Calculated results with some random noise added

monoclinic ZrO2, complex of Ca at a Zr site and Y on the Zr site
functional: approximate HSE06
remark: the host may rearrange around Ca_Zr–Y_Zr(0); the host may rearrange around Ca_Zr–Y_Zr(-1)
transition level below conduction band (0/-1): 4.36 eV

β-Si3N4, Mg on Si's site next to interstitial H
functional: approximate HSE06
distance of the -1/-3 level below the conduction band: 0.43 eV